Machine-learning estimates

Task: estimate the ML model of the study of a defect (r²SCAN+rVV10, against HSE06's band edges) result for interstitial Be in Sb8Se3S9 (space group P-1) (remark: further charges may be stable).
Answer: defect's formation energy in mid-gap, under the growth that favours it 0.97 eV

Q: What does ML-r²SCAN+rVV10 with HSE06 band edges give for interstitial Al in AlSb (space group F-43m) (in the growth that favours it most) (remark: further charges may be stable)?
A: The formation energy with Fermi level in mid gap is 2.29 eV.

Task: estimate the ML-r²SCAN with HSE06 band edges result for a Tm-on-Sr substitution in Sr7HfB6O18 (space group R-3) (in the growth that favours it most) (remark: further charges may be stable).
Answer: formation energy with Fermi level in mid gap -0.56 eV

Q: What does ML-r²SCAN with HSE06 band edges give for a N vacancy in Sr2AsNO3 (space group I212121) (in the growth that favours it most) (remark: further charges may be stable)?
A: The formation energy with Fermi level in mid gap is 1.10 eV.

Task: estimate the ML-r²SCAN+rVV10 with HSE06 band edges result for a Li-on-Sr substitution in Y2Sr2S5 (space group P21/m) (in the growth that favours it most) (remark: further charges may be stable).
Answer: formation energy with Fermi level in mid gap 0.62 eV

Q: What does ML-r²SCAN with HSE06 band edges give for a vanadium vacancy in V2CaO6 (space group I4/mmm) (in the growth that favours it most) (remark: further charges may be stable)?
A: The formation energy with Fermi level in mid gap is 5.27 eV.

Task: estimate the ML-r²SCAN+rVV10 with HSE06 band edges result for a F-on-Se substitution in Ge4Se3S (space group P-1) (in the growth that favours it most) (remark: further charges may be stable).
Answer: formation energy with Fermi level in mid gap 1.28 eV

Task: estimate the ML-r²SCAN with HSE06 band edges result for a Sb vacancy in SbRhTe (space group P213) (in the growth that favours it most) (remark: further charges may be stable).
Answer: formation energy with Fermi level in mid gap 2.45 eV